Learned estimates of DFT results for possibly hypothetical materials (not simulated directly).

Formula  Symmetry  Theory  Interband ε2 (0.75 eV)
SrCuRuO₆ (strontium copper ruthenium oxide)  No. 149  ML-r2SCAN  4.2
intermetallic Cu₂HfMg  No. 139  ML-r2SCAN  42
intermetallic BaErGa₁₀  No. 47  ML-r2SCAN  72
intermetallic ScCo₇Ga₁₆  No. 139  ML-r2SCAN  47
Mg2Ir2Ga  R-3  ML-r2SCAN  27
La₁₂Si₂₁Ni₂B  No. 25  ML-r2SCAN  37
Ag₂CuGaSe₄ (silver copper gallium selenide)  No. 62  ML-r2SCAN  18
intermetallic YSc₃Zr₂  No. 63  ML-r2SCAN  45
PtCuGe₃ (platinum copper germanide)  No. 12  ML-r2SCAN  56
BeMg3Pt12  P4/mmm  ML-r2SCAN  47
intermetallic Ca₃Ni₉Bi₂  No. 71  ML-r2SCAN  52
intermetallic Pt₂YIn  No. 123  ML-r2SCAN  41
La4Sc2SnGe2Se3  C2/m  ML-r2SCAN  15
Lu₃CoC₄ (lutetium cobalt carbide)  No. 71  ML-r2SCAN  18
Ca₃AuPdIrZr₃  No. 174  ML-r2SCAN  43
intermetallic HoLa₃  No. 51  ML-r2SCAN  59
Ce2NiO2Se2  P-4m2  ML-r2SCAN  11
Fe5RhP  P4/mmm  ML-r2SCAN  52
BaAc2Mn2O7  I4/mmm  ML-r2SCAN+U  4.2
CaYGe₄SbAsRh₂  No. 10  ML-r2SCAN  29
intermetallic CaZnSn₂Pt₃  No. 187  ML-r2SCAN  41
intermetallic Ca₄Co₇  No. 25  ML-r2SCAN  36
intermetallic ZrCoNiSn  No. 216  ML-r2SCAN  40
La₅AuTe₄ (lanthanum gold telluride)  No. 12  ML-r2SCAN+rVV10  33